Estimated by a model fitted to DFT

Task: estimate the surrogate r²SCAN result for diffusion of La-site P via La vacancies in La₂O₃ in P-3m1 (hexagonal, singly negative).
Answer: migration barrier 2.43 eV

Q: What does surrogate HSE give for Br migration by the vacancy mechanism in In2O3 in Ia-3 (bixbyite, on O's site, paired with a vacancy of O, charge +3)?
A: The migration barrier is 2.09 eV.

Q: What does estimated r²SCAN give for Fe diffusing interstitially in HfO₂ in Pca2₁ (polar orthorhombic, doubly positive)?
A: The migration barrier is 2.66 eV.

Q: What does estimated r²SCAN give for B diffusing interstitially in GeO₂ in P3₁21 (α-quartz, singly negative)?
A: The migration barrier is 2.08 eV.

Task: estimate the estimated r²SCAN result for diffusion of C-site Re via C vacancies in SiC in P6₃mc (4H, singly negative).
Answer: migration barrier 4.05 eV

Task: estimate the ML-r²SCAN result for B diffusing interstitially in Si₃N₄ in P6₃/m (β-phase, triply positive).
Answer: migration barrier 0.6 eV

Q: What does ML-predicted r²SCAN give for diffusion of C-site Ca via C vacancies in C in Fd-3m (diamond-cubic, doubly positive)?
A: The migration barrier is 8.29 eV.

Task: estimate the estimated r²SCAN result for Sn diffusing interstitially in GaSb (doubly negative).
Answer: migration barrier 0.91 eV

Task: estimate the ML-estimated r²SCAN result for Y diffusing interstitially in ZnSe (triply positive).
Answer: migration barrier 1.3 eV

Q: What does ML-r²SCAN give for vanadium diffusing interstitially in CdTe (net charge 0)?
A: The migration barrier is 0.73 eV.

Task: estimate the ML-predicted r²SCAN result for Si migration by the vacancy mechanism in ZnTe in F-43m (zinc-blende, on Zn's site, paired with a vacancy of Zn, charge -2).
Answer: migration barrier 1.56 eV

Q: What does estimated HSE give for Bi migration by the interstitial mechanism in TiO2 in I41/amd (anatase, charge +5)?
A: The migration barrier is 2.12 eV.